Estimates, from a fitted model

Columns: ML-estimated fundamental band gap [eV]; ML-estimated volume per atom [Å³]
Pb0.1Sn0.9S0.92: 1.0 24.8
La2Hf0.6CoTi0.4O6: 1.9 12.71
KIn2LiSe4: 2.5 27.9
SiNF: 6.9 11.81
Mg2SrCl2: 2.7 25.4
Sr0.8Ba0.2As2S4: 2.3 24.8
KCa7Si3O12Cl0.06F2.94: 7.0 13.26
LiNdSe0.5S0.5O: 3.6 17.56
Mg6P4W3Se3O31: 4.3 12.56
Ag5PS3.2O0.8Cl2: 2.6 20.8
BiInAg2Te4 [I-4, no. 82]: 0.39 29.9
La0.4Y1.6ZrSe5: 1.0 23.9
Bi0.5Sb1.5S3 [Pnma]: 1.4 24.5
TiYCsO4: 4.2 16.33
Cu2S10Sm4SrTe: 1.6 21.6
CuTbBaO3: 3.1 17.44
Cd0.95Zn0.05Se: 1.8 27.8
SbOBr: 3.0 22.5
O20Re6Sn3W: 1.2 11.45
RbPbBr0.5Cl2.5: 3.1 32.3
CTe2: 1.7 31.8
Y0.7In0.3TaO4: 4.6 12.16
Cu3HfLiTe4: 1.7 25.2
NaCo0.53Sn1.47O4: 2.4 12.22
Ho2K2Sb2Se9: 1.4 28.4
ZnSe0.32S0.68: 3.2 20.7
Mn6Te10Pb: 0.42 27.4
H2Se [Fm-3m]: 4.2 17.17
NLi4LiF2 [Pmna, no. 53]: 3.8 9.65
CuGaBr4 [P-42c, no. 112]: 3.4 29.2
In2Sr3O6: 3.2 15.54
MnInAsO: 0.9 17.73